Estimated by a model fitted to DFT

Formula, System, Functional, Remark, Result
"Hf0.5Zr0.5O2 in hafnia's polar orthorhombic form, with Hf and Zr in alternate (001) planes", interstitial Mn next to interstitial F, ML-estimated HSE06, shallow levels aren't counted, thermodynamic 0/-1 level above the valence band 3.8 eV
β-Si3N4, Li_Si substitutional defect with P occupying one Si site as its nearest neighbour, ML-HSE06, shallow levels aren't counted, transition level above valence band (-1/-2) 2 eV
α-quartz SiO2, single Zn atom replacing Si next to interstitial Fe, ML-HSE06, shallow levels aren't counted, ε(-1/-2) − E_V 6.88 eV
zinc-blende AlAs, one Si atom in place of a host As atom in the first coordination shell of a single Ba atom replacing Al, ML-HSE06, shallow levels aren't counted, 0/-1 ionization level above the VBM 0.94 eV